Estimates, from a fitted model

Columns: ML-estimated direct bandgap [electron volts]; ML-estimated polycrystalline bulk modulus [GPa]
Li2TiMnO4: 2.53 127
AuBiPtS2: 0.91 76
orthorhombic BaDyCuSe3 (Pnma, #62): 2.09 50.0
AgIn0.81Sn0.19O2: 2.64 129
triclinic Li4Ge4.5Si0.5O12 (P-1, #2): 5.87 76
monoclinic Ga1.94Fe0.06O3 (C2/m, #12): 4.43 194
Rb3NaTa2Se12: 1.90 18.1
Si0.046Ge0.945Sn0.0086Al0.0004: 0.92 73
KInO2: 4.38 98
Cs3CeBr6: 3.04 13.3
Ba2SbNbO6: 2.97 92
BaTi0.96Zr0.04O3: 3.55 122
TbN0.97Ta0.03: 1.30 177
Co2Ru2O7: 0.54 191
Sr2BiNbO6: 3.34 115
Al1.03Ga0.97O3: 6.66 225